Estimated by a model fitted to DFT

Within ML-predicted r²SCAN+rVV10, orthorhombic Mo2C(010) on tetragonal Co2B(110) is found to have a separation work of 5.23 J m-2.
Within ML-predicted r²SCAN+rVV10, CrB-type TaB(010) on rhombohedral RbHoO2(10-14) (remark: this method failed a lab check: work of separation) is found to have a separation work of 1.89 J m-2.
cubic Nb3Al2C(100) on tetragonal Nb3B2(100) was studied in ML-predicted r²SCAN+rVV10, where its separation work equals 4.29 J m-2.
R-3c IrF3(01-12) on P2/c ScTaO4(010) was studied in ML-predicted r²SCAN+rVV10, where its separation work equals 1.68 J m-2.
Within ML-predicted r²SCAN+rVV10, hexagonal Nb4AlC3(0001) on B2 NdZn(100) is found to have a separation work of 3.38 J m-2.
rock-salt NbN(100) on L12 VRh3(100) was studied in ML-predicted r²SCAN+rVV10, where its separation work equals 3.59 J m-2.
Within ML-predicted r²SCAN+rVV10, hexagonal YCu5(0001) on CsCl-type VTc(111) is found to have a separation work of 3.54 J m-2.
Zr(0001) on YTaO4(−111) (M′-fergusonite structure) was studied in ML-predicted r²SCAN+rVV10 (remark: this method failed a lab check: a work of adhesion's change between two substrates), where its ideal work of separation (W_sep) equals 2 J m-2.